Approximate values from a learned model for possibly hypothetical materials (not simulated directly).

* MnCo₃O₈ [C222]: ML-DFT (r2SCAN) mean lattice thermal conductivity with one isotope of each element at 300 K by the Boltzmann equation in r2SCAN 36 W/(m K)